ML-r²SCAN with HSE06's shift gives SiAlON glass (27.1 at.% Si, 8.5 at.% Al, 59.2 at.% O and 5.2 at.% N) (remark: a learned potential made the glass; this method failed a lab check) an estimated Tauc gap of 6.38 eV.